Note: every value here is a machine-learned estimate of the named method's result; none was calculated or measured. Some random noise has been added.

The surrogate HSE06 functional places the pairing energy (isolated neutral defects minus neutral pair, positive if bound) for Co occupying one Ge site directly beside a substitutional C atom in Ge at 0.3 eV.
In surrogate HSE06, the pair dissociation energy (energy needed to split the neutral pair into isolated neutral defects) associated with the Pd-on-Ge substitution adjacent to a single O interstitial in SiGe is 0.34 eV.
Modelling substitutional Nb on the Ge site and substitutional Na on the Ge site in adjacent positions in the Ge (Fd-3m) lattice with surrogate HSE06, one finds that the binding energy (neutral pair relative to its separate neutral parts, positive if bound) is 2.7 eV.
For a system consisting of a monovacancy with one Be and one Te substituted in its first shell in germanium (remark: all defects neutral), the surrogate HSE06 total cluster binding energy is 3.0 eV.
Going by surrogate HSE06, the defect-pair binding energy (all species neutral, positive for attraction) for Zr substituting for Ge with an extra B atom between lattice sites as its nearest neighbour in SiGe, ordered as zinc blende (the real alloy is random) should be about 1.7 eV.
For the binding energy for Si with Sn on a host lattice site sitting right next to an extra Co atom between lattice sites (remark: all defects neutral), the surrogate HSE06 value is about 0.1 eV.
The surrogate HSE06 value of the neutral-state binding energy for the In_Si substitutional defect in the first coordination shell of an interstitial Mn atom in SiGe (F-43m) is 1.6 eV.
The surrogate HSE06 prediction for the neutral-pair binding energy (positive when the pair is more stable than its separate neutral parts) of substitutional Ta on the Si site immediately neighbouring Pd on the Si sublattice in SiGe (F-43m) is 2.1 eV.
